Estimated by a model fitted to DFT

| formula | theory | remark | W_sep [J/m²] |
|---|---|---|---|
| TiN(001)/Mo-terminated cubic perovskite-structured SrMoO3(001) | surrogate r2SCAN+rVV10 | this method has passed no lab check, and failed one on pairs that react | 1.9 |
| Pt3Si(11-1) with a fcc Co(111) overlayer | surrogate r2SCAN+rVV10 | - | 3.9 |
| fcc Co(110) with an IrSi(101) overlayer | surrogate r2SCAN+rVV10 | - | 3.9 |
| 4H SiC(0001)B with a Ta2C(0001) overlayer | surrogate r2SCAN+rVV10 | this method failed a lab check: work of separation | 5.7 |
| Cu3TaSe4(110) with an Ir2P(110) overlayer | surrogate r2SCAN+rVV10 | this method failed a lab check: work of separation | 1.3 |
| La(001)/C49-structured ZrSi2(001) | surrogate r2SCAN+rVV10 | this method has passed no lab check, and failed one on pairs that react | 2.4 |
| Pd(001)/MnP-structured NiSi(111) | surrogate r2SCAN+rVV10 | this method has passed no lab check, and failed one on pairs that react | 4.1 |
| Y6WO12(11-20) with a ZrN(100) overlayer | surrogate r2SCAN+rVV10 | this method failed a lab check: work of separation | 1.3 |